These notes report only estimates from a machine-learned model of what the named methods would give, not calculations or measurements. Some random noise has been added.

The predicted minimum segregation energy (interface minus semiconductor interior, at the most favourable site) for substitutional B at the interface of Si(110) with an overlayer of Al (fcc) (remark: an idealized interface), using surrogate r2SCAN, is about -0.95 eV.
Density functional theory with surrogate r2SCAN puts the segregation energy (final minus initial energy as the dopant leaves the semiconductor interior for the best interface site) for Sc (hcp) on Si(001) with a single vanadium interstitial at the interface (remark: an idealized interface) at about -2.3 eV.
With surrogate r2SCAN, the interface segregation energy (referenced to the dopant inside the semiconductor, negative if the best interface site attracts it) for a single Sn atom replacing Si at an interface site in the ZrCr2/Si(001) stack (remark: an idealized interface) is about -0.47 eV.
Result for the TaGe2/Ge(111) interface with Be substituting for Ge (remark: an idealized interface), surrogate r2SCAN level, segregation energy per atom (most stable interface position minus a position inside the semiconductor): about -0.16 eV.
For a single Zn atom replacing Si at the interface between Sc2Pt (relaxed from COD 2106085) and Si(110) (remark: an idealized interface), we find the surrogate r2SCAN segregation energy per atom (most stable interface position minus a position inside the semiconductor) to be about -1.57 eV.
We consider Al substituting for Si at the interface that Si(110) forms with RhO2 (relaxed from COD 1538934) (remark: an idealized interface), for which the surrogate r2SCAN interface segregation energy is -1.1 eV.
In the surrogate r2SCAN description of a substitutional Bi atom where Ru (hcp) meets Si(110) (remark: an idealized interface), the interface segregation energy (referenced to the dopant inside the semiconductor, negative if the best interface site attracts it) is -1.3 eV.
The surrogate r2SCAN data give the dopant segregation energy (best interface site relative to the semiconductor interior, negative if the interface is preferred) for substitutional Zn at the interface between PdTe2 and SiGe(110) (remark: an idealized interface) as -1.1 eV.
Note that the surrogate r2SCAN interface segregation energy for the Li/SiGe(001) interface with a single F interstitial (remark: an idealized interface) is -0.70 eV.
Note that the surrogate r2SCAN segregation energy (final minus initial energy as the dopant leaves the semiconductor interior for the best interface site) for Be on SiGe(001) with Fe at an interstitial site at the interface (remark: an idealized interface) is about -2.4 eV.
